These calculated values have been blurred a little, so none is exact

Q: What does approximate HSE06 give for Sc<sub>Hf</sub>-Zr<sub>Hf</sub> in ferroelectric orthorhombic hafnia?
A: The pair binding energy (positive means attraction) for (Sc<sub>Hf</sub>–Zr<sub>Hf</sub>)′ from Sc<sub>Hf</sub>′ + Zr<sub>Hf</sub><sup>×</sup> is 0.29 eV.